ML-r²SCAN+rVV10 with HSE06 band edges predicts that Tl(0001) on LaGaO3(010) (orthorhombic perovskite structure) has a ΦBn of 2.57 eV. ML-r²SCAN+rVV10 with HSE06 band edges gives the interface between V(110) and MgWO4(−111) a ΦBn of 0.72 eV.